Values estimated by a neural network for materials that may not exist (not simulated directly).

ML-r2SCAN gives the (010) surface of Ni3Pd14Se2S3 [Cm] a workfunction of 5.0 eV.
ML-r2SCAN+rVV10 predicts that the Ge1 La5 Se5 (001) surface [C2/m, No. 12] has a workfunction of 3.6 eV.
ML-HSE06 gives amorphous As33Ga54Se13 (remark: a learned potential made the glass) a predicted band gap Eg excluding band-tail states of 2.0 eV.
ML-r2SCAN+rVV10 gives a-Zr18.2Ti13.8B1.7O66.4 (remark: a learned potential made the glass) a density of 4.8 g/cc.
ML-r2SCAN+rVV10 gives a-InSeS (atomic ratio In:Se:S = 14:41:45) (remark: a learned potential made the glass) a density of 3.8 g/cc.
ML-r2SCAN gives Ba2 K1 Np1 O5 [Immm, No. 71] an effective hole mass of 15 m0.
ML-r2SCAN gives a PdGa contact on InAs(110) an interfacial energy of 0.8 J/m².
ML-r2SCAN predicts that amorphous Co72Si14Hf14 (remark: a learned potential made the glass) has a formation energy per atom of -0.2 eV atom⁻¹.
ML-r2SCAN+rVV10 with HSE06 band edges gives cubic RuSi(100) deposited on rhombohedral LaCuO2(01-12) a VBM of RuSi relative to LaCuO2 of 1.8 eV.
ML-r2SCAN+rVV10 predicts that the orthorhombic Y4C5(010)/cubic PrN(100) interface (remark: this method failed a lab check) has a W_sep of 1.7 J/m².
ML-evGW0 gives Cs2 O3 Zn2 [I2_13, No. 199] a predicted band-gap energy of 4.3 eV.
ML-r2SCAN and r2SCAN+rVV10 gives Ag1 Nd1 S1 Te1 [I4/m, No. 87] a static εr of 18.
ML-HSE06 with spin–orbit coupling predicts that AlSb/In0.3125Al0.6875As on GaAs(110) (remark: this method failed a lab check) has a CBM of In0.3125Al0.6875As relative to AlSb of 0.3 eV.
ML-r2SCAN predicts that Ag2TiI6O18 [R-3] has a static εr of 22.
ML-r2SCAN gives the Cu3 Mn2 O12 Ta2 (110) surface [Pn-3, No. 201] a surface energy γ of 1.4 J/m².
ML-r2SCAN+rVV10 with HSE06 band edges gives Fm-3m BaO(100) on Fd-3m Ge(100), fit 3 a VBM of BaO relative to Ge of -2.7 eV.
ML-r2SCAN predicts that a-AlSbSeS (atomic ratio Al:Sb:Se:S = 43:13:23:21) (remark: a learned potential made the glass) has an εs of 12.
ML-r2SCAN+U gives the (010) surface of CuMoTeO6 [P21212] a surface energy γ of 0.4 J/m².
ML-HSE06 predicts that As1 Cd1 In1 S1 [P2_1/c, No. 14] has an electronic dielectric constant of 7.8.
ML-r2SCAN+U gives Al1 Ni1 O6 Pb2 [Fm-3m, No. 225] a bulk modulus B of 179 GPa.
ML-r2SCAN predicts that Be1 K4 Mo4 O16 Zn1 [P-3m1, No. 164] has a predicted band-gap energy of 4.5 eV.
ML-r2SCAN+rVV10 with HSE06 band edges predicts that Ni(001)/SrO(001) has a Schottky barrier Φn of 2.1 eV.
ML-r2SCAN+U+rVV10 and HSE06 predicts that H1 N1 O2 [R3m, No. 160] has an electronic dielectric constant of 2.3.
ML-r2SCAN gives Li3 Np1 Pu2 Se6 [C2/m, No. 12] a formation energy per atom of -1.8 eV atom⁻¹.
ML-r2SCAN gives CuOs on amorphous ZrO2 (remark: a learned potential made the glass; this method failed a lab check) a Φm,eff of 4.2 eV.
ML-HSE06 gives Al1 Ge2 Hf3 La1 O18 Sr5 [P3, No. 143] a predicted band-gap energy of 5.9 eV.
ML-r2SCAN+rVV10 predicts that 1L MoSSe (S side down) in contact with Ti3C2Cl2 has an unrelaxed separation energy per unit area of 0.3 J/m².
ML-r2SCAN+rVV10, quasi-harmonic to first order gives Mg2 S1 Se8 Tb4 [Pm, No. 6] a r²SCAN orientation-averaged coefficient of linear thermal expansion at 300 K of 13 ×10⁻⁶ K⁻¹.
ML-r2SCAN+rVV10 predicts that amorphous Sn56Ga21Ti13In10 oxide (remark: a learned potential made the glass) has a density of 6.1 g/cc.
ML-HSE06 with spin–orbit coupling predicts that the InGaAs (In fraction 0.875)/In0.1875Al0.8125As0.6875Sb0.3125 interface on GaSb(110) (remark: this method failed a lab check) has a CBM of In0.1875Al0.8125As0.6875Sb0.3125 relative to In0.875Ga0.125As of 1.0 eV.
ML-r2SCAN gives a neutral vacancy on the Te sublattice in Ba3 O2 Te1 [Cmcm, No. 63] (Te-rich) a defect formation enthalpy ΔHf of 4.8 eV.
ML-r2SCAN gives ordered Cd0.5Zn0.5TeO3 [C2/c, No. 15] an electron band mass of 2.2 m0.